Estimates from a network trained on simulations for known or invented materials (not first-principles results):

We ran ML-r2SCAN+rVV10 with HSE06 band edges on the NaTaO$_{3}$(120) (orthorhombic perovskite structure)/Ag(111) interface and found that its electron barrier is 0.1 eV. We ran ML-DFT-HSE06 on S$_{6}$Cl$_{2}$O$_{3}$F (space group Cmc2$_{1}$) and found that its electronic permittivity is 3.2. When PtCuNi$_{3}$ (space group C2/c) is calculated with ML-DFT-r2SCAN, the plasma frequency is 4.7 eV. When Be$_{4}$H$_{7}$Cl (space group Pmn2$_{1}$) is calculated with ML-DFT-r2SCAN, the electron effective mass is 0.9 m_e. We ran ML-DFT-r2SCAN on a neutral Ca vacancy in Ca2Ag5Zn5 (space group Pmmm) (Ca-rich) and found that its formation energy is 2.4 eV. When non-crystalline Si$_{15.3}$Ta$_{10.3}$Sr$_{10}$O$_{59.8}$N$_{4.5}$ is calculated with ML-DFT-r2SCAN (remark: a learned potential made the glass), the predicted gap with tail states is 3.5 eV. When Ba$_{2}$TaN$_{3}$ (space group Fmm2) is calculated with ML-DFT-HSE06, the electronic permittivity is 5.5. We ran ML-r2SCAN+rVV10 on TiAl$_{3}$(101) grown on ZnV$_{2}$O$_{6}$(10-1) (remark: this method failed a lab check) and found that its work of separation is 2.4 J/m². We ran ML-DFT-r2SCAN on a stack with a mixed oxide of tungsten (75%) and dysprosium (25%) between amorphous SiO$_{2}$ and amorphous HfO$_{2}$ (remark: a learned potential made the glass; this method failed a lab check; the HfO2 is largely crystalline) and found that its threshold shift is -0.20 V. When a (001)-oriented surface of ThSi2-type erbium disilicide is calculated with ML-DFT-PBEsol, the surface energy is 1.0 J/m2. When KYMgCdSeS$_{3}$ (space group R3m) is calculated with ML-r2SCAN+rVV10, the hole mass is 1.0 m_e. We ran ML-r2SCAN with HSE06 band edges on a film of CuGa$_{2}$ on ZnSe(001) (remark: this method failed a lab check) and found that its electron barrier is 0.8 eV.